ML-r2SCAN gives Zn–La–Ti glass (53 at.% Zn, 35 at.% La and 12 at.% Ti) (remark: a learned potential made the glass) a mean bond length ⟨d⟩ of 3.117 Å. ML-r²SCAN shifted to the HSE06 gap predicts that BiGeSbO6 (space group P-31c) has a photon energy hν at the 1 per micron onset of direct absorption of 4.16 eV. ML-DD-r²SCANH with spin-orbit coupling predicts that lutetium niobate (space group Pna21, #33) has an excess of the smallest direct bandgap over the fundamental bandgap at the DD-r2SCANH level of 0.041 eV. ML-r²SCAN+rVV10 gives C18H18CoN4O6 (space group P-1) an energy difference from the first conduction band to the next with the same spin of 0.15 eV. ML-r2SCAN gives Pr3 Pt4 (space group R-3, #148) a L* (CIELAB colour) of 77.2. ML-r2SCAN gives ordered MoSn15Ge7.5Si7.5Sb (space group P1, #1) a modulus of elasticity of 84 GPa. ML-r2SCAN predicts that Ca1 Zn8 (space group I4/mmm, #139) has a spectral reflectance R(λ) at 450 nm of 79.2 %. ML-r²SCAN+rVV10 predicts that SrTe2I (space group Pmma) has an interband imaginary permittivity ε″ at 3 eV of 1.58. ML-r2SCAN gives Au1 O6 Y3 (space group Ia-3, #206) a phonon free energy Fph(200 K) of 47.9 meV/atom. ML-r2SCAN predicts that Ca1 In6 Mg6 (space group Immm, #71) has an interband imaginary permittivity ε″ at 0.5 eV of 123. ML-r2SCAN gives Ni9 Sb2 Tl1 (space group P4/mmm, #123) a DOS at EF of 0.420 per eV per atom. ML-r2SCAN gives Mn2 Ru1 Zn1 (space group I-4m2, #119) a 13 component of the elastic stiffness tensor in Voigt notation of 115 GPa. ML-r²SCAN+rVV10 and r²SCAN predicts that potassium hydrosulfide (space group P-4, #81) has an αe of 2.74. ML-r2SCAN gives Al1 Cr3 Hf4 W3 Zn1 (space group P21/m, #11) a d ln M/d ln V of 2.62. ML-r²SCAN+U shifted to the HSE06 gap predicts that Cl1 Ga1 O2 (space group P2/c, #13) has a n∞ of 1.87. ML-r2SCAN predicts that Au3 Ca1 Sn3 (space group Pmmn, #59) has a fraction of incident sunlight absorbed by an opaque specimen of 32.2 %.